crystal	space group	system	functional	remark	defect formation enthalpy with the Fermi energy at midgap [eV]
Zn2Ge2AsP3	C2, no. 5	germanium vacancy, in the growth that favours it most	ML-r²SCAN with HSE06 band edges	further charges may be stable	1.70